Estimated by a model fitted to DFT

Q: What does ML-r2SCAN+rVV10 give for Sc2O2S(0001)/BAs(111)B?
A: The work of separation is 1.29 J/m2.

Q: What does ML-r2SCAN+rVV10 give for BaSnO3(110)/CdSnAs2(110)?
A: The work of separation is 1.28 J/m2.

Task: estimate the ML-r2SCAN+rVV10 result for Sn(101)/Ti6O(0001).
Answer: work of separation 3.1 J/m2

Task: estimate the ML-r2SCAN+rVV10 result for a Pt(001)/YAlO3(010) (orthorhombic perovskite type) stack (remark: this method failed a lab check: a work of adhesion's change between two substrates).
Answer: work of separation 2.41 J/m2